Estimates for ideal, clean interfaces

ML-estimated r²SCAN+rVV10 run on Ga (010)/aluminium diboride-type YB2 (10−11) interface (remark: this method has passed no lab check, and failed one on pairs that react) finished: work of separation = 2.42 J/m²
ML-estimated r²SCAN+rVV10 run on hexagonal Ti (10-11) grown on rhombohedral KHoS2 (0001) (remark: this method failed a lab check: work of separation) finished: work of separation = 0.38 J/m²